Calculated results with some random noise added

approximate HSE06 gives an Al_Hf substitution next to Zr on the Hf site in polar orthorhombic HfO2 (remark: the host may rearrange around Al_Hf(+1)) a pair binding energy (Al_Hf(+1) + Zr_Hf(0) → Al_Hf–Zr_Hf(+1)) of -0.17 eV. approximate HSE06 gives the Ga_Si-Se_Si complex in diamond cubic Si (Fd-3m) a binding energy (positive if they attract) (between neutral defects) of 2.06 eV.